Estimates for ideal, clean interfaces

{"formula": "ErSb (100) on top of LiO (10-12)", "xc": "surrogate r²SCAN+rVV10", "remark": "this method failed a lab check: work of separation", "work of separation [J/m²]": 2.51}
{"formula": "MoSi2 (101) on top of InS (010)", "xc": "surrogate r²SCAN+rVV10", "remark": "this method failed a lab check: work of separation", "work of separation [J/m²]": 1.79}